ML-r²SCAN gives intermetallic BaMg6Ga2 (space group P4/mmm) a minimum unscreened ħω_p over polarizations of 4.70 eV.
ML-r²SCAN predicts that Zn8CuRu10Au13 (space group I-42m) has a minimum unscreened ħω_p over polarizations of 2.44 eV.
ML-r²SCAN predicts that intermetallic Ti6PdAu (space group Pm-3) has a minimum unscreened ħω_p over polarizations of 2.45 eV.
ML-r²SCAN gives intermetallic Co6NiPt (space group C2/m) a minimum unscreened ħω_p over polarizations of 5.95 eV.
ML-r2SCAN+rVV10 gives LaTeAs (space group I4/mmm) a minimum unscreened ħω_p over polarizations of 0.60 eV.
ML-r²SCAN gives intermetallic HfCrTi2 (space group P4/mmm) a minimum unscreened ħω_p over polarizations of 3.33 eV.
ML-r²SCAN predicts that ZrNb3In2C2 (space group P3m1) has a minimum unscreened ħω_p over polarizations of 2.24 eV.
ML-r²SCAN gives intermetallic Fe2Ni2Ir (space group P4/mbm) a minimum unscreened ħω_p over polarizations of 4.13 eV.